Estimated by a model fitted to DFT

Calculations on a nearest-neighbor pair of interstitial manganese and substitutional tungsten on the hafnium sublattice in monoclinic HfO2 with ML-estimated HSE06 yield a reaction energy gain for W_Hf(+1) + Mn_i(+1) → W_Hf–Mn_i(+2) of 0.38 eV.
Calculations on the +3 state of Bi on interstitial sites in bixbyite Y2O3 with ML-predicted r2SCAN yield a migration enthalpy of 1.67 eV.
Calculations on interstitial indium diffusion in ZrSiO4 in I41/amd (zircon-type, charge +3) with ML-predicted r2SCAN yield a migration energy of 0.36 eV.
Calculations on the Li interstitial next to a single C interstitial in silicon with estimated HSE06 (remark: shallow levels aren't counted) yield a CBM-referenced depth of ε(0/-1) of 0.09 eV.